Mo3Pd/a-Al2O3 gate stack | ML-r2SCAN meta-GGA (remark: a learned potential made the glass) | rigid work of separation 1.77 J/m²
CaTl on amorphous Al2O3 | ML-r2SCAN meta-GGA (remark: a learned potential made the glass) | rigid work of separation 2.13 J/m²
Ni3Ir/a-Al2O3 gate stack, interfacial oxygen 2 nm⁻² | ML-r2SCAN meta-GGA (remark: a learned potential made the glass) | rigid work of separation 1.83 J/m²
crystalline Ru3Nb/a-SiO2 gate stack | ML-r2SCAN meta-GGA (remark: a learned potential made the glass) | rigid work of separation 1.50 J/m²
SiAl/a-HfSiO4 gate stack | ML-r2SCAN meta-GGA (remark: a learned potential made the glass) | rigid work of separation 1.56 J/m²
Mo on amorphous HfSiO4 | ML-r2SCAN meta-GGA (remark: a learned potential made the glass) | rigid work of separation 1.69 J/m²
crystalline CoCa/a-ZrO2 gate stack | ML-r2SCAN meta-GGA (remark: a learned potential made the glass) | rigid work of separation 3.34 J/m²
V3Ta on amorphous ZrO2 | ML-r2SCAN meta-GGA (remark: a learned potential made the glass) | rigid work of separation 3.94 J/m²
Cr3Ru/a-Al2O3 gate stack | ML-r2SCAN meta-GGA (remark: a learned potential made the glass) | rigid work of separation 2.31 J/m²
Ag3Nb/a-ZrO2 gate stack | ML-r2SCAN meta-GGA (remark: a learned potential made the glass) | rigid work of separation 0.70 J/m²
crystalline MoAlN2/a-Al2O3 gate stack, interfacial oxygen 2 nm⁻² | ML-r2SCAN meta-GGA (remark: a learned potential made the glass) | rigid work of separation 3.25 J/m²
crystalline Ti3NbC4/a-Al2O3 gate stack | ML-r2SCAN meta-GGA (remark: a learned potential made the glass) | rigid work of separation 1.07 J/m²